Estimates for ideal, clean interfaces

{"compound": "hexagonal Zr5Al3C (0001) on top of rhombohedral Bi2GeTe4 (0001)", "method": "surrogate r²SCAN+rVV10", "remark": "this method failed a lab check: work of separation", "interfacial work of separation [J/m^2]": 1.9}